Rough figures, taken from calculations and perturbed at random.

For Zn-vacancy-assisted migration of Zn-site Cd in zinc oxide ZnO (#186, wurtzite, -2 charge state), approximate hybrid DFT (HSE06) gives the top of the highest hop in which the guest moves as 0.8 eV.
The approximate DFT (r2SCAN) result for the top of the highest hop in which the guest moves of Au-vacancy-assisted migration of Au-site Zn in Au (#225, fcc) is 0.49 eV.
For the top of the highest hop in which the guest moves for Cd-vacancy-assisted migration of Cd-site Al in cadmium telluride CdTe (#216, zinc-blende, -1 charge state), the approximate hybrid DFT (HSE06) value is 1.80 eV.
The approximate DFT (r2SCAN) functional places the top of the highest hop in which the guest moves for Ta migration by the vacancy mechanism in Ag (Fm-3m, fcc, on Ag's site, paired with a vacancy of Ag) (remark: The lowest form has the vacancy as far from the guest as the definition allows, so they may repel, and be kept together only by the definition) at 1.1 eV.
Note on Y-vacancy-assisted migration of Y-site La in yttrium oxide Y2O3 (#206, bixbyite, -3 charge state): top of the highest hop in which the guest moves with approximate DFT (r2SCAN) is about 1.63 eV.
With the approximate DFT (r2SCAN) functional, the top of the highest hop in which the guest moves for In-vacancy-assisted migration of In-site Al in indium phosphide InP (#216, zinc-blende, -3 charge state) works out to about 2.4 eV.
For Au-vacancy-assisted migration of Au-site Si in Au (#225, fcc), approximate DFT (r2SCAN) gives the top of the highest hop in which the guest moves as about 0.26 eV.
When Hf-vacancy-assisted migration of Hf-site Sn in hafnium oxide HfO2 (#14, monoclinic, -4 charge state) is treated with approximate hybrid DFT (HSE06), the top of the highest hop in which the guest moves is 2.8 eV.
For Sc-vacancy-assisted migration of Sc-site Ga in scandium oxide Sc2O3 (#206, bixbyite, -3 charge state), the top of the highest hop in which the guest moves expected from approximate DFT (r2SCAN) is 1.7 eV.
According to approximate DFT (r2SCAN), the top of the highest hop in which the guest moves for Zr migration by the vacancy mechanism in NiSi (Pnma, orthorhombic, on Ni's site, paired with a vacancy of Ni) equals about 0.34 eV.
This section concerns N-vacancy-assisted migration of N-site S in BN (#194, hexagonal, +2 charge state) (remark: The guest and the vacancy have formal charges of one sign, so they may repel, and be kept together only by the definition; At the highest saddle the closed shell isn't the lowest electronic state), whose top of the highest hop in which the guest moves in approximate hybrid DFT (HSE06) is 4.0 eV.
For Sn migration by the vacancy mechanism in Al2O3 (R-3c, corundum, on Al's site, paired with a vacancy of Al, charge -2) (remark: 1 of the search's elastic bands or relaxations gave no result, which could hide a lower path), the approximate DFT (r2SCAN) top of the highest hop in which the guest moves is 2.05 eV.
